| Compound | Symmetry | Theory | Refractive index at 589 nm (along c) |
|---|---|---|---|
| InTbF4 | No. 156 | ML-r²SCAN shifted to the HSE06 gap | 1.84 |
| Mg2MoO5 | I41/amd | ML-r²SCAN+U shifted to the HSE06 gap | 1.91 |
| Ra2P2S6 | No. 157 | ML-r²SCAN+rVV10 shifted to the HSE06 gap | 2.25 |
| LaLiCaSe3 | No. 63 | ML-r²SCAN shifted to the HSE06 gap | 2.57 |
| LaKGeSe4 | No. 4 | ML-r²SCAN+rVV10 shifted to the HSE06 gap | 2.55 |
| HfLa2Se5 | No. 62 | ML-r²SCAN shifted to the HSE06 gap | 3.40 |
| Ag2TlAsS4 | No. 35 | ML-r²SCAN shifted to the HSE06 gap | 2.92 |
| GeTa(AsO4)3 | R3c | ML-r²SCAN shifted to the HSE06 gap | 1.78 |
| NiSbRhO4 | No. 91 | ML-r²SCAN+U shifted to the HSE06 gap | 2.65 |
| Bi4Co3O6F6 | No. 146 | ML-r²SCAN+U shifted to the HSE06 gap | 2.08 |
| ZnSrNa2As2 | No. 26 | ML-r²SCAN+rVV10 shifted to the HSE06 gap | 3.45 |
| MgW2S6 | Pmn21 | ML-r²SCAN+U shifted to the HSE06 gap | 3.04 |
| CrO2F2 | No. 2 | ML-r²SCAN+rVV10 shifted to the HSE06 gap | 1.95 |
| ReF6 (rhenium(VI) fluoride) | No. 62 | ML-r²SCAN+rVV10 shifted to the HSE06 gap | 1.67 |
| OsY3O7 | No. 20 | ML-r²SCAN shifted to the HSE06 gap | 2.33 |
| PaRbSeO6 | No. 74 | ML-r²SCAN shifted to the HSE06 gap | 1.97 |